Output of a DFT surrogate for possibly hypothetical materials:

formula & symmetry & method & result \\
\hline
NdCo3P2 (neodymium cobalt phosphide) & Pmmn & ML-r²SCAN & ħω_p 2.30 eV \\
Ca-Mg-Ga-Ru compound Ca5MgGa18Ru11 & Fmmm & ML-r²SCAN & ħω_p 2.32 eV \\
Sc-In compound Sc3In2 & R-3m & ML-r²SCAN & ħω_p 2.62 eV \\
Ba-Ir-Bi compound Ba6IrBi2 & P21/c & ML-r2SCAN+rVV10 & ħω_p 1.10 eV \\
La-Y-Pd compound La2YPd2 & P4/mbm & ML-r²SCAN & ħω_p 2.67 eV \\
Hf-Pt-Au compound HfPtAu & Pbam & ML-r²SCAN & ħω_p 4.31 eV \\
Nb-Pd-Al compound NbPd2Al3 & P4/mmm & ML-r²SCAN & ħω_p 4.84 eV \\
Fe-Rh compound Fe3Rh4 & I4/mmm & ML-r²SCAN & ħω_p 5.04 eV \\
Ba4Sr2Al9Pt15 & Ibam & ML-r²SCAN & ħω_p 2.91 eV \\
Ti4GaAlC3 (titanium gallium aluminum carbide) & P2/m & ML-r²SCAN & ħω_p 3.24 eV \\
Ga3Ge13 (gallium germanide) & Amm2 & ML-r²SCAN & ħω_p 2.95 eV \\
Nb3VPd2 & Fmm2 & ML-r2SCAN, from the Fermi surface & average unscreened plasma frequency 3.77 eV \\
Ca-Ru-Al compound Ca2Ru2Al & Immm & ML-r²SCAN & ħω_p 4.54 eV \\
La2GeRh & P-3m1 & ML-r²SCAN & ħω_p 3.14 eV \\
Ta-Nb-V-W compound Ta24Nb19V2W10 & Cmmm & ML-r²SCAN & ħω_p 5.83 eV \\
Ba2Pt4Sn3Ge (barium platinum tin germanide) & P-4m2 & ML-r²SCAN & ħω_p 4.22 eV \\
La-Pd-Sn compound LaPdSn2 & P21/m & ML-r²SCAN & ħω_p 3.86 eV \\
Sc3MnGa3Si2 & P-62m & ML-r2SCAN, from the Fermi surface & average unscreened plasma frequency 2.07 eV \\
V-Mo-Fe compound V6MoFe5 & Immm & ML-r²SCAN & ħω_p 4.03 eV \\
Ti6VTe2 (titanium vanadium telluride) & P-62m & ML-r²SCAN & ħω_p 1.80 eV \\
Sr2RhSi3 (strontium rhodium silicide) & Pmm2 & ML-r²SCAN & ħω_p 3.34 eV \\
SrMn3Cu6Sb3PIr6 & P-6m2 & ML-r²SCAN & ħω_p 2.69 eV \\
Sc3AuGa5 & P-62m & ML-r²SCAN & ħω_p 3.15 eV \\
Zr-Fe-Ni compound ZrFe4Ni & F-43m & ML-r²SCAN & ħω_p 3.17 eV \\